# Estimates from a network trained on simulations for materials that may not exist (not calculations)

We ran ML-r2SCAN+rVV10 on non-crystalline 57.5Ta2O5–23.6ZrO2–18.9SiO2 (mol%) (remark: a learned potential made the glass) and found that its density is 6.65 g/cm³.